None of the values below was calculated or measured; each is a machine-learned estimate of what the named method would yield. Some random noise has been added.

Within estimated HSE06 hybrid DFT, the E_bind (positive if bound) for neutral defects for the Cr_Ga-Va_N complex in GaN comes to 0.6 eV.
The estimated HSE06 hybrid DFT result for the binding energy (neutral pair relative to its separate neutral parts, positive if bound) of the nearest-neighbour configuration of a single platinum atom replacing W and one phosphorus atom in place of a host W atom in 1L-WSe2 is 1.4 eV.
We report the estimated r2SCAN meta-GGA interfacial work of separation (both surfaces relaxed, impurity retained by the one that binds it more strongly) for Rh(111) on olivine-structured BeAl2O4(100) with chlorine impurities at 5.2e14 cm⁻² trapped beneath the film (remark: not checked against measurements) as about 0.55 J/m².
Modelling the Sc-Zn pair (Sc_{Ge}–Zn_{Ge}) in zinc-blende GeSi (an ordered alloy) with estimated HSE06 hybrid DFT, one finds that the association energy (isolated defects minus complex) for neutral defects is 0.5 eV.
Within estimated r2SCAN+rVV10, the work of separation (relaxed, with the impurity staying on whichever surface gives the lower energy) for the Ru(0001)/B-type pentoxide-structured Ta2O5(100) interface after the addition of 12.5 chlorine atoms per square nanometre (remark: this method failed a lab check: a work of adhesion's change between two substrates) comes to about 0.70 J/m².
In the estimated r2SCAN meta-GGA description of substitutional gallium on the Si site at the interface of CuAl on Si(100) (remark: an idealized interface), the interfacial segregation energy (energy at the preferred interface site, taking the semiconductor interior as zero) is -1.2 eV.
The estimated r2SCAN meta-GGA best-site segregation energy (interface minus semiconductor interior) for nickel at an interstitial site at the junction of C49-TiSi2 and Ge(110) (remark: an idealized interface) is -1.61 eV.
Modelling one carbon atom in place of a host Si atom at the interface that SiGe(110) forms with Pt3Si (remark: an idealized interface) with estimated r2SCAN meta-GGA, one finds that the segregation energy (energy change on moving the dopant from inside the semiconductor to its most stable interface site) is -0.3 eV.
The total binding energy obtained with estimated HSE06 hybrid DFT for the vacancy-centred Zn3CV cluster in Ge (remark: all defects neutral) is 3.0 eV.
With the estimated HSE06 hybrid DFT functional, the binding energy (positive if they attract) (between neutral defects) for the carbon-copper pair (C_i–Cu_i) in zinc blende SiGe (F-43m, #216, chemically ordered alloy) works out to about 1.3 eV.
In estimated HSE06 hybrid DFT, the interstitial binding energy (relative to the existing neutral cluster and a distant neutral interstitial, positive if bound) associated with the dopant-decorated vacancy Se2V in Si with an interstitial zirconium atom attached is 2.49 eV.
